Estimates from a network trained on simulations

At the ML-r²SCAN+rVV10 on a learned potential's paths level, interstitial beryllium (Be(i)) diffusion in HgBeTe2 (P-4m2, tetragonal) (ion charge: 2, path: the easiest) shows a migration barrier of 0.57 eV.
According to ML-r²SCAN+U+rVV10 on a learned potential's paths, oxygen diffusion via vacancies in C5H4INO (P-1, triclinic) (ion charge: -2, path: the easiest) has a migration barrier of 1.02 eV.